At the ML-r²SCAN+U level, a (100)-oriented Li3Co2F7 surface (C2, no. 5) (from the bulk band edges) shows an ionization energy of 6.04 eV.

At the ML-r2SCAN level, the (20-1) surface of SrSiO3 (C2/c) (from the bulk band edges) shows an ionization energy of 6.95 eV.

At the ML-r2SCAN level, a (40-1)-oriented Li2P3 surface (C2/m, no. 12) (from the bulk band edges) shows an ionization energy of 4.22 eV.

At the ML-r²SCAN+rVV10 level, a (001)-oriented CsLiThSe3 surface (Cmcm, no. 63) (from the bulk band edges) shows an ionization energy of 5.07 eV.

At the ML-r2SCAN level, a (10-10)-oriented BaNi2FeH8 surface (P-3m1, no. 164) (from the bulk band edges) shows an ionization energy of 3.99 eV.

At the ML-r2SCAN level, a (10-11)-oriented MgGa2N2 surface (R-3m, no. 166) (from the bulk band edges) shows an ionization energy of 3.93 eV.

At the ML-HSE06 level, a (130)-oriented Al2S2Se surface (C2/c, no. 15) (from the bulk band edges) shows an ionization energy of 6.75 eV.

According to ML-r2SCAN, a (010)-oriented YBiN2 surface (Pmc21, no. 26) (from the bulk band edges) has an ionization energy of 4.23 eV.